These calculated values have been blurred a little, so none is exact

compound	symmetry	system	functional	remark	result
4H-SiC	-	Ti_Si-N_i pair	approximate HSE06	Ti_Si–N_i can rearrange into a lower defect; N_i can rearrange into a lower defect	reaction energy gain for Ti_Si(0) + N_i(-1) → Ti_Si–N_i(-1) 1.17 eV
alpha-Al2O3	R-3c	C_O-Mg_Al pair	approximate HSE06	-	association energy for C_O(-1) + Mg_Al(-1) → C_O–Mg_Al(-2) -0.59 eV
silicon	-	vacancy on the Si sublattice in the first coordination shell of the N_Si substitutional defect	approximate HSE06	-	0/-1 level relative to the VBM 1.2 eV
monoclinic HfO2	-	S_O substitution next to tungsten on the hafnium site	approximate HSE06	a level of S_O–W_Hf may be missing	transition level above valence band (+2/+1) 2.55 eV
monoclinic ZrO2	P21/c	Mg on the Zr sublattice next to one Sr atom in place of a host Zr atom	approximate HSE06	the host may rearrange around Mg_Zr–Sr_Zr(0); the host may rearrange around Sr_Zr(0)	charge-neutral pair binding energy 1.01 eV